Machine-learning estimates for possibly hypothetical materials (not simulated directly):

At the ML-hybrid DFT (HSE06) level, HfPdGe (space group No. 189) shows a predicted energy band gap of 0.0 eV.
According to ML-r2SCAN+rVV10 with HSE06 band edges, a film of cubic Rb2Se(111) on polar orthorhombic ZrO2(100) has a valence band discontinuity ΔEv (positive if higher in Rb2Se) of 3.3 eV.
At the ML-r2SCAN+rVV10 level, C9H16N3O2P (space group No. 4) shows a shear elastic modulus of 6 GPa.
According to ML-DFT (r2SCAN), the Ni5B12N12S5 (001) surface (space group No. 12) has an ionization potential of 5.4 eV.
According to ML-DFT (r2SCAN), the (101) surface of Au2SnAl (space group Pmma) has an electron work function of 4.5 eV.
According to ML-hybrid DFT (HSE06), Na2Al2In2H5F5 (space group No. 4) has a predicted energy band gap of 2.6 eV.
According to ML-DFT (r2SCAN), a neutral missing Zr atom (v_Zr) in SrPdZr3 (space group No. 107) (zirconium-rich environment) has an E_f of 1.9 eV.
At the ML-hybrid DFT (HSE06) level, a missing O atom (v_O) in C7H18N2O6 (space group No. 4) (remark: further charges may be stable) shows a (0/-1) CTL above the VBM of 5.8 eV.
According to ML-r2SCAN+rVV10, a tetragonal Pb2ZrTiO6(110) [perovskite (100)]/cubic BeSe(111)A stack, fit 2 (remark: this method failed a lab check) has a work of interfacial separation of 1.9 J m-2.
At the ML-r2SCAN+rVV10 level, AgNOF4 (space group No. 11) shows a B0 of 24 GPa.
According to ML-DFT (r2SCAN), ScAg on top of AlGaSb2(110) has a specific interface energy γi of -0.4 J m-2.
At the ML-DFT (r2SCAN) level, Sr5Ca2Mg2Pd4 (space group C2/m) shows a predicted energy band gap of 0.0 eV.